crystal	space group	functional	highest long-wavelength LO phonon frequency ωLO [cm^-1]
CsRbS	P4/nmm	ML-r²SCAN+rVV10	217
scandium nickel antimonide ScNiSb	#216	ML-DFT-r2SCAN	265
rubidium germanium chloride (RbGeCl3)	#160	ML-r²SCAN+rVV10	304
Rb2Hg2PdCl8	C2/m	ML-r²SCAN+rVV10	352
NaCSO3F3	#148	ML-r²SCAN+rVV10	1326
Be2ZnGe3S6	Pc	ML-r²SCAN+rVV10	595
sodium cadmium fluoride Na3Cd3F16	#13	ML-DFT-r2SCAN	622
Ca4Cu7AgGe4Te16	P1	ML-r²SCAN+rVV10	243
Sc4OCl6	#186	ML-DFT-r2SCAN	520
gallium chromium sulfide GaCrS3	#62	ML-DFT-r2SCAN	407
Ca4MnSe5	I4	ML-r²SCAN+rVV10	263
Rb-Mg-Tl-Bi compound RbMg2TlBi2	#99	ML-r²SCAN+rVV10	245
Be2Ge3P14O43	#82	ML-DFT-r2SCAN	1398
silver titanium oxide Ag2Ti6O13	#12	ML-DFT-r2SCAN	947
Sn3P4O14	#14	ML-DFT-r2SCAN	1263
manganese thorium sulfide MnThS3	#62	ML-DFT-r2SCAN	352
terbium bismuth selenide TbBiSe	#198	ML-DFT-r2SCAN	178
ZnMg2TeO6	#146	ML-DFT-r2SCAN	750
Ga2RaBaB6O14	#160	ML-DFT-r2SCAN	1504
barium nickel fluoride BaNi2F6	#62	ML-r²SCAN+U+rVV10	519
Ag5Fe5In20Se24S16	#7	ML-r²SCAN+rVV10	354
Rb3PSi2O7	#56	ML-DFT-r2SCAN	1189
Na2CoSiO4	Pna21	ML-r²SCAN+U	1025
Sn6Cd4Zn2As3P9	#5	ML-r²SCAN+rVV10	351
K9Li6La3In2Sb10	P21/m	ML-r²SCAN+rVV10	351
HgGe2F6	#148	ML-DFT-r2SCAN	593
GaInAg2Te2Se2	#5	ML-r²SCAN+rVV10	240
Cs2KAu3As2	R-3m	ML-r²SCAN+rVV10	233
Cu2MgGeTe4	I-4	ML-r²SCAN+rVV10	270
lutetium pyrosilicate (Lu2Si2O7)	#92	ML-DFT-r2SCAN	1108
Bi2AgInLa2Te	#44	ML-DFT-r2SCAN	157
PaVO5	Pbcm	ML-r²SCAN+U	980